Formula  Symmetry  Case  Method  Result
MnTiSe3  C2/m  (11-1) surface  ML-BEEF-vdW, on RPBE's structures  adsorption energy of OH by BEEF-vdW 0.13 eV
Mg-Ag-Ga compound Mg4AgGa2  #65  (201) facet  an ML model of the study of adsorption in HSE06+D4 (starting from r²SCAN's structures)  adsorption energy of CO by HSE06+D4 -0.59 eV
Na2MgHfSe4  P2/m  (30-2) surface  ML-r2SCAN  adsorption energy of H by r2SCAN 1.15 eV
Mn-Mo-Al compound MnMo2Al4  #139  (110) facet  an ML model of the study of adsorption in HSE06+D4 (starting from r²SCAN's structures)  adsorption energy of Cl by HSE06+D4 -1.60 eV
V-Mo-Mn compound V2MoMn  #225  (110) facet  an ML model of the study of adsorption in HSE06 (starting from r²SCAN's structures)  adsorption energy of CO by HSE06 -2.29 eV
tin zirconium oxide (Sn2Zr2O)  #123  (100) facet  ML-r2SCAN  adsorption energy of S by r2SCAN -2.44 eV
Zr-Ta-Al compound Zr4Ta4Al  #167  (01-18) facet  ML-r2SCAN  adsorption energy of O by r2SCAN -3.40 eV
scandium rhodium silicide (ScRhSi)  #62  (101) facet  an ML model of the study of adsorption in HSE06 (starting from r²SCAN's structures)  adsorption energy of OH by HSE06 -1.90 eV
Ti-Nb-Ga compound TiNbGa  #194  (11-20) facet  ML-r2SCAN  adsorption energy of Cl by r2SCAN -2.74 eV
K-Pt-Bi compound KPtBi  #198  (100) facet  ML-r2SCAN  adsorption energy of O by r2SCAN 0.57 eV
Ba-La-Bi-Pt compound Ba3La4Bi6Pt2  #187  (10-12) facet  ML-r2SCAN  adsorption energy of H by r2SCAN -0.54 eV
Pt2TiGe  Pmm2  (110) surface  ML-BEEF-vdW, on RPBE's structures  adsorption energy of H by BEEF-vdW -0.32 eV